monoclinic Ce2Rh2Ga [#15] by ML-DFT-r2SCAN -> interband ε2 (2 eV) 21.3
rhombohedral CoSn12Ir2Rh45 [#160] by ML-DFT-r2SCAN -> interband ε2 (2 eV) 29.5
hexagonal Hf6MnP2 [#189] by ML-r2SCAN+rVV10 -> interband ε2 (2 eV) 23.7
LaPtAuZn [R3m] by ML-DFT-r2SCAN -> interband ε2 (2 eV) 11.6
AlIn2S4 [Imma] by ML-r2SCAN+rVV10 -> interband ε2 (2 eV) 0.73
tetragonal Mg5Rh4Hg2 [#123] by ML-DFT-r2SCAN -> interband ε2 (2 eV) 14.8
orthorhombic Nb2Zn9Si4Ni3 [#44] by ML-DFT-r2SCAN -> interband ε2 (2 eV) 21.8
VPtAl [P-62m] by ML-DFT-r2SCAN -> interband ε2 (2 eV) 24.6
trigonal Al3Zn4InAu8 [#147] by ML-DFT-r2SCAN -> interband ε2 (2 eV) 24.0
orthorhombic Th2Fe3B6 [#65] by ML-DFT-r2SCAN -> interband ε2 (2 eV) 21.5
rhombohedral Y4Rh2Ga [#166] by ML-DFT-r2SCAN -> interband ε2 (2 eV) 11.2
tetragonal Zr8Rh [#87] by ML-DFT-r2SCAN -> interband ε2 (2 eV) 20.1
hexagonal Nb2Rh3Ir [#194] by ML-DFT-r2SCAN -> interband ε2 (2 eV) 39.9
trigonal LaPd9Al4 [#152] by ML-DFT-r2SCAN -> interband ε2 (2 eV) 18.1
tetragonal ScMo2 [#139] by ML-DFT-r2SCAN -> interband ε2 (2 eV) 28.8
Y2MgPt4Zn [R-3m] by ML-DFT-r2SCAN -> interband ε2 (2 eV) 8.2
orthorhombic Sr5In6 [#65] by ML-DFT-r2SCAN -> interband ε2 (2 eV) 15.0
orthorhombic BaBi10Hf2 [#69] by ML-DFT-r2SCAN -> interband ε2 (2 eV) 27.3
orthorhombic Nb5Si4MoAu [#59] by ML-DFT-r2SCAN -> interband ε2 (2 eV) 22.7
monoclinic Pd4ZnSb3 [#6] by ML-DFT-r2SCAN -> interband ε2 (2 eV) 18.0
cubic ScMn4Co [#216] by ML-DFT-r2SCAN -> interband ε2 (2 eV) 26.5
NbW3 [P4/mmm] by ML-DFT-r2SCAN -> interband ε2 (2 eV) 22.2
cubic ZrPtCuGa [#216] by ML-DFT-r2SCAN -> interband ε2 (2 eV) 20.0
orthorhombic Hf3Al4In4 [#71] by ML-DFT-r2SCAN -> interband ε2 (2 eV) 27.4
tetragonal Ag4InSn5 [#123] by ML-DFT-r2SCAN -> interband ε2 (2 eV) 19.3
orthorhombic Ba3Zn9Al2 [#71] by ML-DFT-r2SCAN -> interband ε2 (2 eV) 20.4
Hf2Zr2Bi3Te [P3m1] by ML-r2SCAN+rVV10 -> interband ε2 (2 eV) 17.5
rhombohedral Fe8PdPt2Rh7Au14 [#160] by ML-DFT-r2SCAN -> interband ε2 (2 eV) 22.5
tetragonal YNiPdSi2 [#119] by ML-DFT-r2SCAN -> interband ε2 (2 eV) 10.1
tetragonal ZrCo4Si2 [#136] by ML-DFT-r2SCAN -> interband ε2 (2 eV) 23.3
Sr4PdAu3 [Pmm2] by ML-DFT-r2SCAN -> interband ε2 (2 eV) 9.9
tetragonal CaAu2GaAl [#129] by ML-DFT-r2SCAN -> interband ε2 (2 eV) 14.4